Neural-network predictions for possibly hypothetical materials (not first-principles results):

ML-r2SCAN run on Ta3Ti2AlN3 in Pn-3 finished: unscreened plasma frequency ω_p from the r²SCAN functional = 2.88 eV
ML-r2SCAN run on Bi₂NiPd₄Te₄ in #156 finished: plasma frequency ω_p = 3.82 eV
ML-r2SCAN run on Ni₅C in #136 finished: plasma frequency ω_p = 3.30 eV
ML-r2SCAN run on Li₂MgAl₂₀ in #107 finished: plasma frequency ω_p = 7.79 eV
ML-r2SCAN run on TiGa₂ in #65 finished: plasma frequency ω_p = 3.90 eV
ML-r2SCAN+rVV10 run on KTl₂ReCl₈ in #10 finished: plasma frequency ω_p = 0.96 eV
ML-r2SCAN run on Co4Ag3 in I4/mmm finished: plasma frequency ω_p = 6.26 eV
ML-r2SCAN run on NbCuSi in #62 finished: plasma frequency ω_p = 2.00 eV
ML-r2SCAN run on PdFeGa₂ in #12 finished: plasma frequency ω_p = 3.35 eV
ML-r2SCAN run on ThIr₂Tl₂N in #1 finished: plasma frequency ω_p = 2.88 eV
ML-r2SCAN run on Ca2Ni3Fe in R-3m finished: plasma frequency ω_p = 3.29 eV
ML-r2SCAN run on Sn₉Se₂ in #141 finished: plasma frequency ω_p = 3.32 eV
ML-r2SCAN run on La2Pt3Cu in Fmmm finished: plasma frequency ω_p = 3.16 eV
ML-r2SCAN run on BaLaMgGe in P4mm finished: plasma frequency ω_p = 2.40 eV
ML-r2SCAN run on Ba₅LaIn₆ in #71 finished: plasma frequency ω_p = 3.06 eV
ML-r2SCAN run on Nb₂Ga₃Al₄ in #12 finished: plasma frequency ω_p = 3.40 eV
ML-r2SCAN run on Sr₄LaAg₅ in #123 finished: plasma frequency ω_p = 4.31 eV
ML-r2SCAN run on GaNiCu11 in C2/m finished: plasma frequency ω_p = 6.29 eV
ML-r2SCAN run on NbHf₈Mo₃ in #6 finished: plasma frequency ω_p = 3.19 eV
ML-r2SCAN run on Ta₂NbS₆ in #12 finished: plasma frequency ω_p = 2.89 eV
ML-r2SCAN run on SrRhAl₃ in #12 finished: plasma frequency ω_p = 3.22 eV
ML-r2SCAN run on ThIrAlH₂ in #194 finished: plasma frequency ω_p = 4.64 eV
ML-r2SCAN run on TaN in #156 finished: plasma frequency ω_p = 1.76 eV
ML-r2SCAN run on MnIrPdAl in #119 finished: plasma frequency ω_p = 2.97 eV
ML-r2SCAN run on Ba₃PtIn in #12 finished: unscreened plasma frequency ω_p from the r²SCAN functional = 2.00 eV
ML-r2SCAN run on Pt₂TiGe in #25 finished: plasma frequency ω_p = 3.36 eV
ML-r2SCAN run on LaHfB₄ in #20 finished: plasma frequency ω_p = 3.87 eV
ML-r2SCAN run on AuCuSi in #109 finished: plasma frequency ω_p = 5.07 eV
ML-r2SCAN run on Mn₉Ga₂Cu₉Pd₄ in #160 finished: plasma frequency ω_p = 3.51 eV
ML-r2SCAN run on Pd₆Cu₅Zn in #65 finished: plasma frequency ω_p = 5.60 eV
ML-r2SCAN run on Fe₃Ni₄Ge in #123 finished: plasma frequency ω_p = 5.30 eV
ML-r2SCAN+rVV10 run on ZnIrSb6 in C2/m finished: plasma frequency ω_p = 2.46 eV